Approximate values from a learned model (not simulated directly)

We ran ML-DFT (r2SCAN) on Vac<sub>Ba</sub>[0] in Ba<sub>3</sub>MgTa<sub>2</sub>O<sub>9</sub> (No. 164) (Ba-rich) and found that its formation energy is 10.01 eV. We ran ML-RPBE on the (211) surface of La<sub>2</sub>Rh<sub>3</sub>Mn (No. 72) and found that its adsorption energy of N by RPBE is -0.81 eV. We ran ML-r²SCAN with HSE06 band edges on a MgIn/F-terminated diamond(111) Schottky junction (remark: this method failed a lab check) and found that its electron barrier is 0.49 eV. When amorphous Si51Al24Sr16Y9 oxide is calculated with an ML model of a learned potential, the density is 3.03 g/cm³. When Mo<sub>4</sub>SeS<sub>7</sub> (No. 186) is calculated with ML-r²SCAN+rVV10, the bulk modulus is 54 GPa. When Na<sub>2</sub>SiS<sub>3</sub> (No. 36) is calculated with ML-DFT (r2SCAN), the predicted band gap is 3.55 eV. We ran ML-r²SCAN+rVV10 on a neutral As vacancy in GaGeSb2As2Pd2 (P-31m) (As-rich) and found that its formation energy is 1.32 eV. We ran ML-r²SCAN+rVV10 on Li2ThSb2 (P-3m1) and found that its hole mass is 0.54 m_e. We ran ML-r²SCAN+rVV10 with HSE06 band edges on the graphite/monolayer BiOI junction (remark: this method failed a lab check) and found that its electron barrier is -0.15 eV. When the (100) surface of LuFe<sub>4</sub>P<sub>2</sub> (No. 136) is calculated with ML-DFT (r2SCAN), the surface energy is 1.88 J/m2. When Mo on As's site in Mg2Si2As3P (C2) is calculated with ML-r²SCAN with HSE06 band edges (remark: further charges may be stable), the transition level above valence band (+1/0) is 0.64 eV. We ran ML-r²SCAN+rVV10 on the SiTe<sub>2</sub>(0001) [P-3m1]/Bi<sub>2</sub>TeO<sub>6</sub>(010) [Cmce] interface (remark: this method failed a lab check) and found that its work of separation is 0.39 J/m². We ran ML-DFT (r2SCAN) on amorphous 90.7MgO-9.3B<sub>2</sub>O<sub>3</sub> (mol%) (remark: a learned potential made the glass) and found that its static dielectric constant is 9.0. We ran ML-DFT (r2SCAN) on Nb<sub>3</sub>V<sub>3</sub>B<sub>4</sub> (No. 38) and found that its formation energy is -0.72 eV/atom. We ran ML-hybrid DFT (HSE06) on Zr2O (P42/mnm) and found that its predicted band gap is 0.00 eV. When Li<sub>3</sub>AlBr<sub>6</sub> (No. 148) (at 300 K) is calculated with ML-DFT (r2SCAN), the isotopically pure lattice thermal conductivity is 0.83 W/(m K).